Properties predicted by machine learning (not calculations):

Within ML-r²SCAN+rVV10, Tl3CoSe8 (C2/m) is found to have a R(650 nm) of 42.9 %.
Within ML-r²SCAN shifted to the HSE06 gap, In5NaO13TeY4 (No. 15) is found to have an ideal solar cell efficiency η (thickness L = 0.5 μm, direct absorption) of 8.5 %.
Ba3Cd3O14P2Te (No. 150) was studied in ML-r2SCAN meta-GGA, where its maximum effective transverse piezoelectric coefficient e_31,f equals 0.78 C/m².
MgCdSe2 (Pmn21) was studied in ML-r²SCAN+rVV10, where its frequency of the highest phonon mode equals 320 cm⁻¹.
Within ML-r²SCAN+U, CrO6PbRu (No. 102) is found to have a splitting between the top valence band and the next same-spin band of 0.004 eV.
AlB2LuO6 (No. 143) was studied in ML-r2SCAN meta-GGA, where its electron effective mass along c equals 1.29 m₀.
Within ML-r2SCAN meta-GGA, Mg2GeSn3 (R-3m) is found to have a CIELAB lightness of 86.5.
A neutral vacant molybdenum site in La2Mo13 (No. 166) (at the Mo-rich extreme) was studied in ML-r2SCAN meta-GGA, where its energy of formation with atoms fixed at their unrelaxed positions equals 2.30 eV.